Surrogate-model predictions

According to ML-r2SCAN+rVV10, Sr4As2O(101) covered by TiTe2(0001) (remark: this method failed a lab check: work of separation) has a work of separation of 0.6 J/m².